Surrogate-model predictions

[ML-r2SCAN+rVV10] rhombohedral Bi(01-15)/anti-Ruddlesden-Popper Ca₄P₂O(101) interface (remark: this method failed a lab check: work of separation): interface separation energy = 1 J/m^2
[ML-r2SCAN+rVV10] P41212 SiO2(100) on P2/c LuTaO4(010): interface separation energy = 1.8 J/m^2
[ML-r2SCAN+rVV10] tetragonal CuAl₂(110)/tetragonal Hf₃Si₂(100) interface: interface separation energy = 3.4 J/m^2
[ML-r2SCAN+rVV10] Ag(001) on antifluorite-structured Na₂O(110) (remark: this method failed a lab check: a work of adhesion's change between two substrates): work of interfacial separation per unit area = 1 J/m^2
[ML-r2SCAN+rVV10] orthorhombic Pd₇Se₄(010)/hexagonal CaIn₂P₂(0001) interface (remark: this method failed a lab check: work of separation): interface separation energy = 2.2 J/m^2
[ML-r2SCAN+rVV10] Fm-3m RbI(110) on Cmc21 Si2N2O(110): interface separation energy = 0.5 J/m^2
[ML-r2SCAN+rVV10] Fm-3m Ac(110) on Pnma LaFeO3(100) (remark: this method failed a lab check: work of separation): interface separation energy = 1.7 J/m^2
[ML-r2SCAN+rVV10] orthorhombic CaTi₂O₄(001)/rhombohedral GaBO₃(10-11) interface (remark: this method failed a lab check: work of separation): interface separation energy = 2.1 J/m^2
[ML-r2SCAN+rVV10] tetragonal TiAl(101)/tetragonal CuInSe₂(101) interface (remark: this method failed a lab check: work of separation): interface separation energy = 1.9 J/m^2
[ML-r2SCAN+rVV10] rhombohedral CdCN₂(01-12)/SnSe(100) (Pnma) interface: interface separation energy = 0.4 J/m^2
[ML-r2SCAN+rVV10] P-3m1 Ta2C(10-10) on P63/mmc LiNbO2(0001) (remark: this method failed a lab check: work of separation): interface separation energy = 1.5 J/m^2
[ML-r2SCAN+rVV10] C15 MgCu₂(111)/trigonal La₂O₂Se(0001) interface (remark: this method failed a lab check: work of separation): interface separation energy = 1.1 J/m^2
[ML-r2SCAN+rVV10] bcc Ta(100)/hexagonal Zr₃Al₃C₅(0001) interface: interface separation energy = 3.2 J/m^2
[ML-r2SCAN+rVV10] hexagonal NbSi₂(10-11)/rhombohedral GaF₃(01-12) interface (remark: this method failed a lab check: work of separation): interface separation energy = 1 J/m^2
[ML-r2SCAN+rVV10] TiSi₂(010) (Fddd)/tetragonal Ag₂BaGeS₄(110) interface (remark: this method failed a lab check: work of separation): interface separation energy = 1.3 J/m^2
[ML-r2SCAN+rVV10] Im-3m Nb(110) on P63/mmc Li3P(10-10) (remark: this method failed a lab check: work of separation): interface separation energy = 1.3 J/m^2